Machine-learned estimates follow: all values approximate what the named method would give, and none is a calculation or measurement. Some random noise has been added.

In the case of the complex formed when sodium at an interstitial site joins a vacancy decorated with two B on adjacent substitutional sites in α-Ge, the neutral-interstitial binding energy from ML-predicted HSE is 2.82 eV.
Question: For rock salt-structured titanium nitride (001) covered first with 1.0e15 atoms/cm² of manganese and then with iridium (001) (remark: not checked against measurements), what is the impurity-modified work of separation in ML-predicted r²SCAN? Answer: 2.9 J/m².
For ruthenium aluminide (110)/B-ended aluminium diboride-structured zirconium diboride (0001) with 10.5 atoms of boron per square nanometre between film and substrate (remark: not checked against measurements), the relaxed adhesion energy (work per area to split the interface, minimized over which surface keeps the impurity) at the ML-predicted r²SCAN level of theory is about 3.5 J/m².
Within the ML-predicted r²SCAN approximation, the relaxed film-substrate work of separation for the rhenium (0001)/CrB-structured vanadium monoboride (111) interface after the addition of 0.19 ML of chlorine (remark: not checked against measurements) takes the value 2.2 J/m².
Based on ML-predicted HSE, the E_bind for neutral defects (isolated defects minus complex) for an interstitial Mn atom paired with a Pd dopant on a Ge site in zinc blende SiGe (ordered alloy) is estimated at about 1.78 eV.
The entry for interstitial carbon sitting between the magnesium film and the germanium (001) surface (remark: an idealized interface) records the ML-predicted r²SCAN segregation energy (minimum dopant energy over interface sites minus its energy within the semiconductor) as -2.73 eV.
At the ML-predicted HSE level, the binding energy (positive if they attract) (between neutral defects) for Cu on Ge's site next to interstitial Al in diamond-cubic Ge (Fd-3m) is about 2.3 eV.
Result for the potassium (110)/rock salt-structured titanium nitride (110) interface after the addition of carbon at 0.50 monolayer coverage (remark: not checked against measurements), ML-predicted r²SCAN level, relaxed adhesion energy (work per area to split the interface, minimized over which surface keeps the impurity): about 0.9 J/m².
Within the ML-predicted HSE approximation, the association energy for neutral defects (isolated defects minus complex) for a Sb–Na defect pair (Sb(As)–Naᵢ) in GaAs takes the value about 0.38 eV.
Going by ML-predicted HSE, the association energy for neutral defects (energy released on pairing) for the platinum-oxygen pair (Pt_{i}–O_{i}) in zincblende SiGe (F-43m, cubic, an ordered alloy) should be 0.8 eV.
In this work, the work of separation for platinum (001) in contact with monoclinic tungsten trioxide-structured tungsten trioxide (010) across an interface containing 3.6e14 boron atoms per square centimetre (remark: not checked against measurements) at the ML-predicted r²SCAN level is 0.58 J/m².
With exchange and correlation described by ML-predicted r²SCAN, the interfacial work of separation for rhodium (111)/delafossite-structured PdCoO2 (01-12) with carbon impurities at 1.3e15 cm⁻² between film and substrate (remark: not checked against measurements) is about 1.1 J/m².
Using ML-predicted HSE, we find that the association energy (> 0 is attractive) for neutral pair from neutral constituents for a vacancy of In next to Re on In's site in bixbyite In2O3 (Ia-3) is 3.67 eV.
When one beryllium atom in place of a host Ge atom located at the germanium (001)/strontium monosilicide boundary (remark: an idealized interface) is treated with ML-predicted r²SCAN, the interface segregation energy (lowest-energy interface site minus semiconductor bulk site) is about -0.8 eV.
As for fluorine at an interstitial site at the interface between VNi2 (relaxed from COD 1523674) and germanium (001) (remark: an idealized interface), the interfacial segregation energy with ML-predicted r²SCAN comes out at -0.68 eV.
For an extra vanadium atom between lattice sites sitting between the copper (fcc) film and the silicon (111) surface (remark: an idealized interface), the interface segregation energy (referenced to the dopant inside the semiconductor, negative if the best interface site attracts it) at the ML-predicted r²SCAN level of theory is -1.07 eV.
Question: For vanadium (110) bonded to rhombohedral oxyfluoride-structured yttrium oxyfluoride (0001) with carbon at a coverage of 0.62 ML in between (remark: this method failed a lab check: a work of adhesion's change between two substrates), what is the relaxed work of separation in ML-predicted r2SCAN+rVV10? Answer: 0.65 J/m².
